Surrogate-model predictions

| crystal | method | remark | ideal work of separation (W_sep) [J/m^2] |
|---|---|---|---|
| niobium carbide (100) (Fm3̄m)/silver aluminum sulfide (103) (I4̄2d) interface | ML-r2SCAN+rVV10 | this method failed a lab check: work of separation | 1 |
| titanium disilicide (010) (Cmcm)/PmPo(100) (Fm3̄m) interface | ML-r2SCAN+rVV10 | - | 1.8 |
| Pm-3m ErMg(100) on Fm-3m MgO(100) | ML-r2SCAN+rVV10 | this method failed a lab check: work of separation | 0.9 |
| Ccce AuSn4(010) on P-6m2 MoC(10-10) | ML-r2SCAN+rVV10 | - | 2 |
| aluminum nitride (101̄0) (P6₃mc)/iridium trifluoride (101̄1) (R3̄c) interface | ML-r2SCAN+rVV10 | - | 2.2 |
| erbium(101̄0) (P6₃/mmc)/PdCoO₂(011̄5) (R3̄m) interface | ML-r2SCAN+rVV10 | - | 4.8 |
| P63/mmc Sr(0001) on I4/mcm Nb5Si3(100) | ML-r2SCAN+rVV10 | - | 1.9 |
| V₃B₂(201) (P4/mbm)/Hf₅Ge₃(101̄0) (P6₃/mcm) interface | ML-r2SCAN+rVV10 | - | 4.7 |